Estimates from a network trained on simulations for real and hypothetical materials:

When Sr2La2Co4O11 (P-1) is calculated with ML-hybrid DFT (HSE06), the estimated direct gap E_g^dir is 1.78 eV.

When cubic TiAg3KSe4 (P-43m) is calculated with ML-hybrid DFT (HSE06), the estimated direct gap E_g^dir is 2.58 eV.

We ran ML-hybrid DFT (HSE06) on monoclinic MoNa3RbO5 (C2/m) and found that its estimated direct gap E_g^dir is 4.65 eV.

When monoclinic C12H14CdF4N2 (P2_1/c) is calculated with ML-hybrid DFT (HSE06), the estimated direct gap E_g^dir is 5.08 eV.